Surrogate-model predictions

ML-r²SCAN+rVV10 gives P-3m1 Ta2C(01-11) on P63/mmc CuScO2(10-10) (remark: this method failed a lab check: work of separation) a work per unit area to separate the interface into two free surfaces of 2.41 J m⁻². ML-r²SCAN+rVV10 gives Al₃Sc(111) on a tetragonal zirconia-structured HfO₂(001) substrate (remark: this method failed a lab check: a work of adhesion's change between two substrates) a reversible work per unit area to separate the interface into two free surfaces of 1.27 J m⁻².